Rough figures, taken from calculations and perturbed at random

Crystal  Symmetry  Case  Method  Energy lowering upon pairing, P_Si(+1) + Ti_Si(-1) → P_Si–Ti_Si(0) [eV]
4H-SiC  P63mc  Ti substituting for Si beside P substituting for Si  approximate HSE06  0.41